PtSi(011) (Pnma)/AgBr(110) (Fm-3m) stack, coincidence cell 2 | ML-r²SCAN+rVV10 with HSE06 band edges (remark: this method failed a lab check) | barrier height ΦBn 0.88 eV
Si(001) covered by VIr3 | ML-r²SCAN | specific interfacial energy -0.12 J/m^2